Surrogate-model predictions

Q: What does ML-DFT-HSE06 give for K on Si's site next to vanadium (V, which isn't a vacancy) on Si's site in 4H-SiC (P63mc) (remark: shallow levels aren't counted)?
A: The (0/−) acceptor level below the conduction band is 1.81 eV.

Task: estimate the ML-predicted DFT-HSE06 result for a Ga_{Al}-Te_{N} pair in wurtzite AlN (P6₃mc).
Answer: pairing energy for neutral pair from neutral constituents (energy released on pairing) 0.43 eV

Task: estimate the ML-DFT-r2SCAN result for W migration by the interstitial mechanism in SnO2 (P42/mnm) (rutile, charge +2).
Answer: migration barrier 1.5 eV

Q: What does ML-DFT-HSE06 give for a Zn_{Ga}-Clᵢ pair in monoclinic Ga₂O₃?
A: The pairing energy for (Zn_{Ga}–Clᵢ) (q = +1) from Zn_{Ga} (q = 0) + Clᵢ (q = +1) (energy released on pairing) is 0.62 eV.

Q: What does ML-predicted DFT-HSE06 give for Ta on Hf's site next to interstitial K in monoclinic HfO2 (P21/c)?
A: The pairing energy for (Ta_{Hf}–Kᵢ) (q = +1) from Ta_{Hf} (q = 0) + Kᵢ (q = +1) (energy released on pairing) is 0.19 eV.

Task: estimate the ML-estimated DFT-HSE06 result for a N_{O}-Beᵢ pair in anatase TiO₂.
Answer: pairing energy for (N_{O}–Beᵢ) (q = +7) from N_{O} (q = +5) + Beᵢ (q = +2) (energy released on pairing) -0.79 eV

Q: What does estimated DFT-HSE06 give for a Cu_{Zr}-N_{O} pair in monoclinic ZrO₂ (P2₁/c) (remark: shallow levels aren't counted)?
A: The (4+/3+) transition level above the valence band is 1.03 eV.

Q: What does ML-DFT-HSE06 give for a Cu_{Mo}-Ga_{Mo} pair in molybdenite (MoS₂) (P6₃/mmc)?
A: The pairing energy for (Cu_{Mo}–Ga_{Mo}) (q = 0) from Cu_{Mo} (q = 0) + Ga_{Mo} (q = 0) (energy released on pairing) is 0.72 eV.

Task: estimate the ML-DFT-HSE06 result for a B_{Ge}-Ca_{Ge} pair in zinc-blende Si₀.₅Ge₀.₅ (ordered mixed crystal) (remark: shallow levels aren't counted).
Answer: (−/2−) double acceptor level above the valence band 0.66 eV

Task: estimate the surrogate DFT-HSE06 result for a Ga_{O}-S_{O} pair in zincite (ZnO).
Answer: pairing energy for neutral pair from neutral constituents (energy released on pairing) 0.52 eV

Task: estimate the ML-predicted DFT-HSE06 result for a Ti_{Al}-Zr_{Al} pair in theta-Al₂O₃ (C2/m).
Answer: pairing energy for (Ti_{Al}–Zr_{Al}) (q = +2) from Ti_{Al} (q = +1) + Zr_{Al} (q = +1) (energy released on pairing) -0.43 eV